Estimates for ideal, clean interfaces

{"formula": "Nb5N6 (10-10) [P63/mcm]/HoTl (100) [Pm-3m] junction", "xc": "estimated r²SCAN+rVV10", "W_sep [J/m2]": 4.21}